Machine-learning estimates, not calculations

According to surrogate r2SCAN+rVV10, a Pnma NiGe(001)/P4$_{2}$/mnm Ti$_{2}$N(110) junction has an interface separation energy of 4.1 J/m².
According to surrogate r2SCAN+rVV10, a P$\bar{6}$2m Pd$_{2}$Si(0001)/P$\bar{3}$m1 CaO$_{2}$H$_{2}$(0001) junction (remark: this method failed a lab check: work of separation) has an interface separation energy of 0.6 J/m².
At the surrogate r2SCAN+rVV10 level, Fm-3m CoSi2(110) on Fm-3m Pt(100) shows an interface separation energy of 4.9 J/m².
According to surrogate r2SCAN+rVV10, a Pm$\bar{3}$m LaCd(100)/R3c BiFeO$_{3}$(11$\bar{2}$0) junction (remark: this method failed a lab check: work of separation) has an interface separation energy of 4.2 J/m².
According to surrogate r2SCAN+rVV10, a Pm$\bar{3}$m Sr$_{3}$SnO(110)/P$\bar{3}$m1 AgScSe$_{2}$(10$\bar{1}$2) junction (remark: this method failed a lab check: work of separation) has an interface separation energy of 0.9 J/m².
At the surrogate r2SCAN+rVV10 level, Au(001) on In2O3(01−12) (corundum structure) (remark: this method failed a lab check: a work of adhesion's change between two substrates) shows a work of interfacial separation per unit area of 1.3 J/m².
According to surrogate r2SCAN+rVV10, P4/mmm Ba2Nb5O9(001) on P4/nmm PrOCl(001) (remark: this method failed a lab check: work of separation) has an interface separation energy of 0.8 J/m².
At the surrogate r2SCAN+rVV10 level, a Pm$\bar{3}$m SrTiO$_{3}$(100)/Cmc2$_{1}$ Bi$_{2}$SiO$_{5}$(100) junction shows an interface separation energy of 1.9 J/m².
At the surrogate r2SCAN+rVV10 level, a Fd$\bar{3}$m ZrW$_{2}$(110)/Fd$\bar{3}$m TiW(100) [bcc (100)] junction shows an interface separation energy of 5 J/m².
According to surrogate r2SCAN+rVV10, Al(001)/zircon-type HfSiO$_{4}$(101) (remark: this method failed a lab check: a work of adhesion's change between two substrates) has a work of interfacial separation per unit area of 1.2 J/m².
At the surrogate r2SCAN+rVV10 level, V(110)/B-ended CuAl2-type W$_{2}$B(001) (remark: this method has passed no lab check, and failed one on pairs that react) shows a work of interfacial separation per unit area of 5.7 J/m².
According to surrogate r2SCAN+rVV10, a P$\bar{6}$m2 WC(11$\bar{2}$0)/Cmcm SrSn(010) junction has an interface separation energy of 2.2 J/m².
According to surrogate r2SCAN+rVV10, a P$\bar{3}$m1 SrZn$_{2}$As$_{2}$(0001)/P2$_{1}$/c Ba$_{2}$Bi$_{2}$O$_{5}$(10$\bar{1}$) junction has an interface separation energy of 0.8 J/m².
According to surrogate r2SCAN+rVV10, a Fm$\bar{3}$m ScSe(100)/Cmcm HfTe$_{5}$(010) junction has an interface separation energy of 0.6 J/m².
According to surrogate r2SCAN+rVV10, F-43m TaRuSb(110) on P21/m HfSe3(001) has an interface separation energy of 1.4 J/m².
At the surrogate r2SCAN+rVV10 level, a P4/nmm CuMnAs(100)/P4mm PbTiO$_{3}$(100) junction (remark: this method failed a lab check: work of separation) shows an interface separation energy of 1.3 J/m².